According to ML-r2SCAN+rVV10, ordered CdSe1.5S0.5(10-2) (space group #6) has a valence band maximum below the vacuum level of 5.14 eV.
According to ML-DFT-r2SCAN, ordered Hg0.5Zn0.5I2(100) (space group #110) has a valence band maximum below the vacuum level of 6.32 eV.